Estimates from a network trained on simulations for known or invented materials (not first-principles results).

1. CeAgGe in P63/mmc, (10-14) surface: ML-RPBE adsorption energy of O by RPBE -2.24 eV
2. Pt3Sn(111) on Zr-ended Zr2SnC(0001) (211 MAX structure): ML-r2SCAN+rVV10 (remark: this method failed a lab check) work of separation 4.82 J/m²
3. KNbO3/CaZrO3 on KNbO3(001): an ML model of a dielectric-dependent hybrid+SOC (remark: this method failed a lab check) hole barrier from the first layer into the second 0.48 eV
4. Ba₆Ti₂Cu₆Te₆S₇ in P-1: an ML model of an optimally tuned hybrid with spin-orbit coupling predicted band gap 1.56 eV
5. melt-quenched amorphous 51.8SiO₂·20.5Al₂O₃·27.7CaO: ML-r2SCAN+rVV10 (remark: a learned potential made the glass) formation energy -3.17 eV/atom
6. melt-quenched amorphous 68.1Nb₂O₅·31.9CaO: ML-r2SCAN+rVV10 (remark: a learned potential made the glass) density 4.22 g/cm³
7. melt-quenched amorphous Ge₂₆As₇Sb₂₀Te₄₇: ML-r2SCAN+D3 (remark: a learned potential made the glass) predicted gap without tail states 0.96 eV
8. I-42d AgInTe2(001) on I-42d CuGaS2(110): ML-r2SCAN+rVV10 with HSE06 band edges valence offset (film less substrate) 0.43 eV
9. Zn(0001)/LaOBr(001) (matlockite structure) stack: ML-r2SCAN+rVV10 with HSE06 band edges electron barrier 1.53 eV
10. interface between ZrGe and SiGe(110): ML-r2SCAN with HSE06 band edges (remark: this method failed a lab check) electron barrier 0.59 eV
11. Ag₈Bi₁₆InAl₇Te₃₂ in I-42m: ML-HSEsol predicted band gap 0.33 eV
12. In₀.₀₆₂₅Al₀.₇₅Ga₀.₁₈₇₅N/AlN heterojunction on a (10−10) Al₀.₁₈₇₅Ga₀.₈₁₂₅N substrate: ML-HSE06+SOC (remark: this method failed a lab check) electron barrier from the first layer into the second 0.64 eV